Machine-learning estimates, not calculations

Q: What does ML-predicted r²SCAN+rVV10 give for Fm-3m RbI(100) covered by P2/c YTaO4(001)?
A: The work of separation is 0.62 J m⁻².

Task: estimate the ML-predicted r²SCAN+rVV10 result for C2/m Hf2Te(001) on P63/mcm Ti5Si3(10-10).
Answer: work of separation 2.56 J m⁻²

Q: What does ML-predicted r²SCAN+rVV10 give for Fm-3m BaTe(100) covered by Fm-3m LiF(100)?
A: The work of separation is 0.28 J m⁻².

Q: What does ML-predicted r²SCAN+rVV10 give for R-3m B6O(01-12) covered by I4/mmm NbGa3(001) (remark: this method failed a lab check: work of separation)?
A: The work of separation is 2.78 J m⁻².

Q: What does ML-predicted r²SCAN+rVV10 give for Pna21 MgGeN2(010) covered by I4/mmm Sr2ZnN2(001)?
A: The work of separation is 1.87 J m⁻².

Task: estimate the ML-predicted r²SCAN+rVV10 result for P63/mmc BaAgP(10-10) covered by P63/mmc VP(10-10) (remark: this method failed a lab check: work of separation).
Answer: work of separation 1.24 J m⁻²

Q: What does ML-predicted r²SCAN+rVV10 give for Fm-3m ScB12(110) covered by Fm-3m La(110)?
A: The work of separation is 4.04 J m⁻².

Q: What does ML-predicted r²SCAN+rVV10 give for Fm-3m Yb(111) covered by P63/mmc Nb2GaC(0001)?
A: The work of separation is 2.66 J m⁻².

Task: estimate the ML-predicted r²SCAN+rVV10 result for P2/c ScNbO4(110) covered by Pna21 LiB3O5(100).
Answer: work of separation 1.29 J m⁻²

Task: estimate the ML-predicted r²SCAN+rVV10 result for the Sr(111)–rutile-structured RuO2(110) interface (remark: this method has passed no lab check, and failed one on pairs that react).
Answer: work of separation 3.36 J m⁻²

Q: What does ML-predicted r²SCAN+rVV10 give for Pm-3m LuPd(110) covered by Pnma Co2Si(100)?
A: The work of separation is 3.8 J m⁻².

Task: estimate the ML-predicted r²SCAN+rVV10 result for Im-3m W(111) on P42/nmc Nb4O5(201).
Answer: work of separation 2.76 J m⁻²

Q: What does ML-predicted r²SCAN+rVV10 give for I41md NbAs(001) covered by Pm-3n V3Sb(100)?
A: The work of separation is 4.95 J m⁻².

Task: estimate the ML-predicted r²SCAN+rVV10 result for Pna21 MgGeN2(010) covered by Pnma Ru4Si3(001) (remark: this method failed a lab check: work of separation).
Answer: work of separation 2.34 J m⁻²

Task: estimate the ML-predicted r²SCAN+rVV10 result for I4/mmm HfH2(101) on P-6m2 TaN(10-10).
Answer: work of separation 3.04 J m⁻²

Task: estimate the ML-predicted r²SCAN+rVV10 result for Im-3m Mo(110) covered by Pm-3m YbIn(110).
Answer: work of separation 3.09 J m⁻²

Task: estimate the ML-predicted r²SCAN+rVV10 result for I4/mcm W5Si3(110) on Fd-3m SrPd2(111).
Answer: work of separation 2.43 J m⁻²

Q: What does ML-predicted r²SCAN+rVV10 give for Fdd2 PtF4(100) covered by C2/m Sr2Ru3O10(100) (remark: this method failed a lab check: work of separation)?
A: The work of separation is 0.95 J m⁻².

Task: estimate the ML-predicted r²SCAN+rVV10 result for P-3m1 PtSe2(0001) on I41/amd WB(001).
Answer: work of separation 1.18 J m⁻²

Task: estimate the ML-predicted r²SCAN+rVV10 result for P42/mnm IrO2(110) on P4/mmm TiAl(001).
Answer: work of separation 6.15 J m⁻²

Q: What does ML-predicted r²SCAN+rVV10 give for P63mc MoN(10-10) covered by Fdd2 Y3Ge5(011)?
A: The work of separation is 2.63 J m⁻².

Task: estimate the ML-predicted r²SCAN+rVV10 result for I4/mmm Sr2TiO4(001) covered by Fd-3m Si(100).
Answer: work of separation 2.13 J m⁻²

Task: estimate the ML-predicted r²SCAN+rVV10 result for Cmc21 K2Se3(010) covered by Im-3m K(100) (remark: this method failed a lab check: work of separation).
Answer: work of separation 1.36 J m⁻²

Q: What does ML-predicted r²SCAN+rVV10 give for Fd-3m MgAl2O4(110) covered by F-43m Li2AgSb(110)?
A: The work of separation is 1.16 J m⁻².

Q: What does ML-predicted r²SCAN+rVV10 give for P63mc ZnO(11-20) on P63/mmc LiNbO2(0001)?
A: The work of separation is 1.38 J m⁻².

Q: What does ML-predicted r²SCAN+rVV10 give for Pm-3m Ti3InN(110) on Pm-3m ScAl3(110)?
A: The work of separation is 4.44 J m⁻².

Q: What does ML-predicted r²SCAN+rVV10 give for R3m MoS2(0001) on R-3 In6WO12(0001)?
A: The work of separation is 0.38 J m⁻².

Task: estimate the ML-predicted r²SCAN+rVV10 result for Pnma Sb2Se3(100) covered by I4/mmm In(001) (remark: this method failed a lab check: work of separation).
Answer: work of separation 0.37 J m⁻²

Task: estimate the ML-predicted r²SCAN+rVV10 result for Pb(111) on MoSi-ended Mo3Si(001) (A15 structure) (remark: this method has passed no lab check, and failed one on pairs that react).
Answer: work of separation 1.8 J m⁻²

Q: What does ML-predicted r²SCAN+rVV10 give for P-62m Pd2Ge(11-21) covered by R-3m Bi3Se4(0001)?
A: The work of separation is 0.96 J m⁻².

Q: What does ML-predicted r²SCAN+rVV10 give for P-3m1 SrMg2Sb2(0001) covered by P-3m1 Pr2O2S(0001)?
A: The work of separation is 0.91 J m⁻².

Task: estimate the ML-predicted r²SCAN+rVV10 result for C2/m Hf2Te(100) covered by Cmcm HfSi2(010).
Answer: work of separation 2.59 J m⁻²